Estimates, from a fitted model

Columns: ML-estimated highest phonon frequency ω_max [cm-1]; ML-estimated bulk modulus [GPa]; ML-estimated Debye temperature θ_D [K]; ML-estimated melting point [K]; ML-estimated mean atomic volume [Å³]
Nd3W(BrO2)3, 746 90 291 1675 16.72
Ho-Al-Ru compound HoAlRu, 345 117 266 1587 18.62
calcium iron hydride (Ca7Fe3H20), 1751 60 580 1342 9.89
SrCo2P1.97V0.03O8, 1189 63 401 1458 13.11
lead tin oxide (Pb2.51Sn0.49O4) (Pbam, #55), 606 51 215 1096 16.84
Al0.4In0.2Ga0.06TePb0.34, 344 27.3 158 959 31.7
HClO3, 2107 13.1 239 263 12.85
Ho6S4IN3, 547 72 255 2002 21.7
Rb2Gd2Ti3O10, 840 112 442 1732 13.39
potassium sodium fluoride (K0.9Na0.1F), 250 32.7 334 1035 18.56
CsONa, 341 29.3 197 884 21.7
Zn3P1.6As0.4, 345 72 321 1376 18.76
Ca2LiIO6 (P21/c), 739 97 488 1607 11.80
Rb3Al3In6FeF33, 686 40.8 328 1050 14.45
NiH8C2N4Cl2O2 (Cc, #9), 3637 20.9 331 584 10.82
NaSn2As3O12, 993 70 407 1369 13.84